crystalline Mo3ZrC4 on amorphous HfSiO4 with 7 O/nm² between them / ML-r2SCAN (remark: a learned potential made the glass; this method failed a lab check) / effective metal work function 4.49 eV
WRu on amorphous SiO2 / ML-r2SCAN (remark: a learned potential made the glass; this method failed a lab check) / effective metal work function 4.21 eV